According to ML-r2SCANh, DyGa$_{4}$La$_{3}$O$_{12}$ (space group P$\bar{3}$) has a static dielectric constant of 27.8.
According to ML-r2SCAN, the Bi$_{3}$Tl/a-Al$_{2}$O$_{3}$ interface (remark: a learned potential made the glass; this method failed a lab check) has an effective work function of 4.11 eV.
According to ML-r2SCAN+rVV10 with HSE06 band edges, the tetragonal zinc fluoride (100)/rhombohedral neodymium aluminate (10$\bar{1}$4) interface (remark: 4f levels left out) has a valence offset (film less substrate) of -1.86 eV.
According to ML-r2SCAN with HSE06 band edges, F on S's site in Ag3AsS4 (space group Pmn21) (remark: further charges may be stable) has a transition level above valence band (0/-1) of 0.87 eV.